Ga6Sn5 (C2/c), Ga migration by the vacancy mechanism, path: the easiest by ML-r2SCAN on a learned potential's paths → activation energy for migration 0.56 eV
ordered Mg0.5Zn0.3Cd0.2Te (P2_1/c, monoclinic), interstitial Mg (Mg_i) diffusion, ion charge: 2, path: the easiest by ML-r2SCAN+rVV10 on a learned potential's paths → activation energy for migration 0.60 eV
RbH3C5O3Se (P-1, triclinic), Rb diffusion via vacancies, ion charge: 1, path: the easiest by ML-r2SCAN on a learned potential's paths → activation energy for migration 0.48 eV
Bi3Ta (I4/mmm, tetragonal), interstitial Bi (Bi_i) diffusion, path: the easiest by ML-r2SCAN on a learned potential's paths → activation energy for migration 0.24 eV
CIr2NV4 (P-3m1, trigonal), interstitial vanadium diffusion, path: the easiest by ML-r2SCAN on a learned potential's paths → activation energy for migration 0.94 eV
Bi2IrMgPdRu5 (Cmcm, orthorhombic), Pd diffusion via vacancies, path: the easiest by ML-r2SCAN on a learned potential's paths → activation energy for migration 1.85 eV
AlCaO6SrTa (F-43m, cubic), Sr diffusion via vacancies, ion charge: 3, path: the easiest by ML-HSE06 on a learned potential's paths → activation energy for migration 4.41 eV
pyrochlore erbium ruthenate, O diffusion via vacancies, ion charge: -2, path: the easiest by ML-r2SCAN on a learned potential's paths → activation energy for migration 0.72 eV